Neither calculated nor measured, every value below is a machine-learned model's estimate of what the named method would find. Some random noise has been added.

We report the estimated HSE06 hybrid DFT association energy (neutral defects, isolated defects minus complex) for O on Ge's site next to interstitial S in zinc-blende SiGe (F-43m, an ordered alloy) as about 3.19 eV.
Estimated HSE06 hybrid DFT incremental binding energy (separate cluster and interstitial minus the combined complex, all neutral) for the Fe_i defect bound to the vacancy-centred Be2V cluster in diamond cubic Si (Fd-3m): 2.0 eV.
Using estimated HSE06 hybrid DFT, we find that the complex binding energy for neutral pair from neutral constituents (energy released on pairing) for the aluminum–rhenium complex (Al(i)–Re(Ge)) in zinc blende SiGe (No. 216, ordered mixed crystal) is 2.3 eV.
We consider S on Si's site next to interstitial Pt in zinc-blende SiGe (F-43m, an ordered alloy), for which the estimated HSE06 hybrid DFT binding energy (neutral pair from neutral constituents, positive means attraction) is about 1.51 eV.
For B on Ge's site next to interstitial Pd in zinc-blende SiGe (F-43m, an ordered alloy), the E_bind (isolated defects minus complex) for neutral pair from neutral constituents at the estimated HSE06 hybrid DFT level of theory is about 1.2 eV.
Checked the estimated HSE06 hybrid DFT stepwise interstitial binding energy for a single S interstitial trapped by a vacant site bordered by three Sb in substitutional positions in diamond-cubic Ge (Fd-3m) (remark: all defects neutral) and got 1.1 eV.
When the complex formed when interstitial Zn joins a vacant site bordered by two C in substitutional positions in diamond-cubic Ge is treated with estimated HSE06 hybrid DFT, the capture energy (drop in energy on adding one neutral interstitial to the neutral cluster) is 4.5 eV.
For a system consisting of interstitial Na added to a cluster of three S substituted next to a vacancy in silicon (Si) (remark: all defects neutral), the estimated HSE06 hybrid DFT interstitial trapping energy is 2.8 eV.
As for the vacancy-dopant cluster N3MgV in diamond cubic Si (Fd-3m), the total complex binding energy (summed formation energies of the neutral constituents minus that of the neutral cluster) with estimated HSE06 hybrid DFT comes out at 8.6 eV.
In estimated HSE06 hybrid DFT, the pairing energy (neutral pair from neutral constituents, positive if bound) associated with the Ba-Re pair (BaSi–ReSi) in Si (silicon) is 2.5 eV.
Question: For the GeBe2V cluster in diamond cubic Si (Fd-3m), what is the total neutral-cluster binding energy in estimated HSE06 hybrid DFT? Answer: about 3.28 eV.
Turning to the complex formed when N at an interstitial site joins a complex of one vacancy and two As on adjoining lattice sites in α-Ge, the estimated HSE06 hybrid DFT trap binding energy (last interstitial only, all species neutral, positive if trapped) amounts to about 1.81 eV.
With exchange and correlation described by estimated HSE06 hybrid DFT, the binding energy of the complex (positive means attraction) for neutral defects for the Cu-Mg pair (Cu_Ge–Mg_Si) in zinc-blende Si0.5Ge0.5 (chemically ordered alloy) is 1.4 eV.
